Estimated by a model fitted to DFT

Crystal  Functional  Remark  Result
CoSi(100)/cubic GeTe(100) stack  ML-r2SCAN+rVV10  this method failed a lab check: work of separation  interface separation energy 1.73 J/m^2
Ni<sub>3</sub>Se<sub>2</sub>(10-11)/LaOF(100) stack  ML-r2SCAN+rVV10  this method failed a lab check: work of separation  interface separation energy 0.63 J/m^2
AgCd<sub>2</sub>GaS<sub>4</sub>(100)/PbSe(100) stack  ML-r2SCAN+rVV10  -  interface separation energy 0.46 J/m^2
P42/mnm CrO2(101) on I4122 CdAs2(110)  ML-r2SCAN+rVV10  this method failed a lab check: work of separation  interface separation energy 1.1 J/m^2
Nb<sub>5</sub>Se<sub>4</sub>(110)/LaSe(100) stack  ML-r2SCAN+rVV10  -  interface separation energy 1.02 J/m^2
NdGa<sub>2</sub>(0001)/LiGa(100) stack  ML-r2SCAN+rVV10  -  interface separation energy 1.91 J/m^2
SrBi<sub>2</sub>O<sub>4</sub>(100)/NaBr(110) stack  ML-r2SCAN+rVV10  -  interface separation energy 0.34 J/m^2
PdCu<sub>3</sub>(100)/Ta<sub>6</sub>S(10-1) stack  ML-r2SCAN+rVV10  -  interface separation energy 3.67 J/m^2
hexagonal MoS<sub>2</sub>(0001)/PbBr<sub>2</sub>(001) stack  ML-r2SCAN+rVV10  -  interface separation energy 0.26 J/m^2
W(110)–TiAl-terminated Ti<sub>3</sub>AlN(001) (antiperovskite structure) interface  ML-r2SCAN+rVV10  this method has passed no lab check, and failed one on pairs that react  work of interfacial separation per unit area 4.19 J/m^2
ZrB<sub>12</sub>(100)/NiGe(001) stack  ML-r2SCAN+rVV10  -  interface separation energy 2.73 J/m^2
WSi<sub>2</sub>(001)/Cu<sub>3</sub>PSe<sub>4</sub>(010) stack  ML-r2SCAN+rVV10  this method failed a lab check: work of separation  interface separation energy 1.4 J/m^2
ScGe(111)/TaB<sub>2</sub>(0001) stack  ML-r2SCAN+rVV10  -  interface separation energy 3.62 J/m^2
MoP<sub>2</sub>(111)/NbP(103) stack  ML-r2SCAN+rVV10  -  interface separation energy 2.01 J/m^2
cubic ZnS(100)/SrMg<sub>2</sub>As<sub>2</sub>(0001) stack  ML-r2SCAN+rVV10  -  interface separation energy 1.05 J/m^2
Pm-3m SrTl(100) on Pm-3m Ti3InN(100)  ML-r2SCAN+rVV10  -  interface separation energy 2.49 J/m^2